ML estimates for known or invented materials (not calculations).

[ML-r2SCAN] K4Na2BiP (P-6m2): r2SCAN gap without SOC = 0.46 eV
[ML-r2SCAN] Tl2TeI4Cl2 (C2/m, monoclinic): r2SCAN gap without SOC = 1.67 eV